These notes report only estimates from a machine-learned model of what the named methods would give, not calculations or measurements. Some random noise has been added.

Based on ML-predicted HSE06, the total neutral-cluster binding energy for the Ga2Se2V complex in silicon is estimated at 7.64 eV.
At the ML-predicted HSE06 level, the neutral complex binding energy for Y2O3 (Ia-3) containing substitutional Sb on the O site and the O monovacancy as nearest neighbours is 3.91 eV.
For the CGe3V cluster in silicon (remark: all defects neutral), we find the ML-predicted HSE06 total binding energy to be 2.1 eV.
For the Mo-on-Sc substitution in the first coordination shell of substitutional As on the Sc site in bixbyite Sc2O3, the ML-predicted HSE06 defect binding energy (pair and separate parts all uncharged, positive means bound) is about 1.1 eV.
Question: For a single Ta interstitial and an extra Au atom between lattice sites on neighbouring sites in SiGe (F-43m) (remark: all defects neutral), what is the pairwise binding energy in ML-predicted HSE06? Answer: 1.00 eV.
Here the dopant segregation energy for the Mg_Si substitutional defect at the interface of TaNi2 (relaxed from COD 1522278) on Si(111) (remark: an idealized interface) is given by ML-predicted r2SCAN as -3.0 eV.
Applied to the LaCu2/Ge(110) heterointerface hosting Mg substituting for Ge (remark: an idealized interface), ML-predicted r2SCAN gives the minimum segregation energy (interface minus semiconductor interior, at the most favourable site) as -1.7 eV.
We report the ML-predicted HSE06 binding energy (separated minus paired, all defects neutral) for a complex of interstitial Mn and substitutional Sn on the Si site at nearest-neighbour separation in SiC (F-43m) as about 0.5 eV.
The ML-predicted r2SCAN+rVV10 prediction for the relaxed interfacial work of separation of the NiAl(110)/molybdenum disilicide-type MoSi2(001) junction incorporating 6.5 B atoms per square nanometre (remark: this method has passed no lab check, and failed one on pairs that react) is 3.2 J/m2.
Property: binding energy (separated minus paired, all defects neutral); system: the Li interstitial taken up by a vacant Hf site in HfZrO4 (Pc); ML-predicted HSE06 value: 5.8 eV.
If ML-predicted r2SCAN is used for a single Cr interstitial at the Ge(001) face beneath a layer of NiSi2 (remark: an idealized interface), the resulting segregation energy per dopant atom is -3.5 eV.
Turning to the Mo3Ge/Si(001) heterointerface hosting an interstitial Pd atom (remark: an idealized interface), the ML-predicted r2SCAN best-site segregation energy amounts to -2.27 eV.
The ML-predicted HSE06 data give the association energy (energy released on pairing, with all species neutral) for zinc-blende GaP with Y occupying one Ga site sitting right next to Cr at an interstitial site as about 0.50 eV.
For a substitutional In atom at the interface of Si(111) with an overlayer of PdCu3 (remark: an idealized interface), ML-predicted r2SCAN gives the best-site segregation energy (interface minus semiconductor interior) as -1.72 eV.
Estimated binding energy (drop in energy from two distant neutral defects to one neutral pair) for an extra Cr atom between lattice sites adjacent to one Nb atom in an interstitial position in wurtzite ZnO (ML-predicted HSE06): 2.10 eV.
Density functional theory with ML-predicted HSE06 puts the defect-pair binding energy for substitutional Nb on the Ge site and an interstitial W atom on neighbouring sites in germanium (remark: all defects neutral) at 2.07 eV.
Turning to Pt(001) deposited over Si at 13.3 atoms per nm² on X1 oxyorthosilicate-type La2SiO5(100) (remark: not checked against measurements), the ML-predicted r2SCAN relaxed adhesion energy (work per area to split the interface, minimized over which surface keeps the impurity) amounts to 0.7 J/m².
Based on ML-predicted r2SCAN+rVV10, the film-substrate work of separation (including relaxation, with the impurity remaining on the surface where it is more stable) for Au(111) deposited over 5.5 atoms/nm² of Al on monoclinic tungsten trioxide-type WO3(001) (remark: this method failed a lab check: a work of adhesion's change between two substrates) is estimated at 1.42 J/m2.
